Rough figures, taken from calculations and perturbed at random.

Evaluating the pairing energy for Ga_Hf⁰ + Y_Hf⁰ -> (Ga_Hf–Y_Hf)⁰ (energy released on pairing) for the Y_Hf–Ga_Hf center in ordered Hf₀.₅Zr₀.₅O₂ (Pc, No. 7, alloy in an ordered configuration) (remark: the host may rearrange around Ga_Hf–Y_Hf(0)) with approximate PBE0 gives about 0.49 eV.
The entry for the Zn_Al–Si_Al center in α-alumina records the approximate r2SCAN pairing energy for Si_Al⁺ + Zn_Al⁻ -> (Si_Al–Zn_Al)⁰ (energy released on pairing) as 0.48 eV.
The pairing energy for Ga_In⁰ + Oᵢ⁺ -> (Ga_In–Oᵢ)⁺ (energy released on pairing) obtained with approximate r2SCAN for the Oᵢ–Ga_In center in c-indium oxide is 0.67 eV.
[approximate r2SCAN] The pairing energy for Ca_Ga⁰ + Sc_Ga⁰ -> (Ca_Ga–Sc_Ga)⁰ (energy released on pairing) for the Sc_Ga–Ca_Ga center in wurtzite gallium nitride (P6₃mc, No. 186) is about 0.12 eV.
Based on approximate r2SCAN, the pairing energy for F_O⁺ + V_Hf⁻ -> (F_O–V_Hf)⁰ (energy released on pairing) for the V_Hf–F_O center in ferroelectric orthorhombic hafnium oxide (remark: the host may rearrange around F_O–v_Hf(0); F_O–v_Hf can rearrange into a lower defect; the host may rearrange around v_Hf(-1); v_Hf can rearrange into a lower defect) is estimated at 0.62 eV.
Density functional theory with approximate r2SCAN puts the pairing energy for La_Ca⁻ + Fᵢ⁻ -> (La_Ca–Fᵢ)²⁻ (energy released on pairing) for La on Ca's site next to interstitial F in CaF2 (Fm-3m) (remark: the host may rearrange around La_Ca–F_i(-2); the host may rearrange around La_Ca(-1)) at -0.37 eV.
Approximate HSE06 predicts the pairing energy for E_F at the CBM (energy released on pairing) for the V_Al–Ca_Al center in wurtzite aluminum nitride (remark: Ca_Al–v_Al(-4) may not be converged; Ca_Al–v_Al can rearrange into a lower defect; v_Al can rearrange into a lower defect) to be -0.46 eV.
